These calculated values have been blurred a little, so none is exact.

Applied to Ni$_{2}$Si/3C-SiC(110) (remark: this method failed its lab check), approximate r2SCAN with HSE06 band edges gives the electron barrier as 0.7 eV.
The transition level above valence band (-1/-2) that approximate r2SCAN assigns to Si on Ga's site next to a vacancy of In in CuAu-I ordered InGaAs2 (P-4m2, an ordered alloy) (remark: Si_Ga–v_In(-1) can rearrange into a lower defect; Si_Ga–v_In(-2) can rearrange into a lower defect; Si_Ga–v_In can rearrange into a lower defect) is 0.9 eV.
Estimated migration barrier (in all three dimensions) for Au hopping between interstitial positions in 3C-SiC (charge state +1) (approximate r2SCAN): 1.29 eV.
Next is Zn hopping between interstitial positions in fluorite-type CaF$_{2}$ (charge state +2), where approximate r2SCAN puts the migration barrier (in all three dimensions) at 2.2 eV.
The entry for substitutional P on the Sb site at the InAs/GaSb(001) interface (1.33×10¹⁴ atoms/cm²) records the approximate HSE06 segregation energy (from the interior of GaSb) as about -0.17 eV.
Property: segregation energy (from the interior of Ge); system: Zn substituting for Ge or Si at the Ge/Si(111) heterointerface (1.95×10¹⁴ atoms/cm²); approximate r2SCAN value: about 0.0 eV.
With approximate r2SCAN, the top of the highest hop in which the guest moves for vacancy-mediated Si diffusion on the Al sublattice in zinc-blende AlAs (charge state -2) is about 2.78 eV.
Within approximate HSE06 (VASP, unrelaxed), the shift of the electron barrier for Al for Si in plane 2 (site 2, with 1 Ti, 2 Ge and 2 Si as neighbours) at a contact of amorphous Ti0.50(Si,Ge)0.50 on Si0.5Ge0.5, sample 2 comes to 0.34 eV.
This section concerns a Σ19(331) boundary in copper with sulfur segregated to interstitial position 1 (3-fold cell), whose segregation energy per defect in approximate r2SCAN (Ansatz, relaxing) is -0.88 eV.
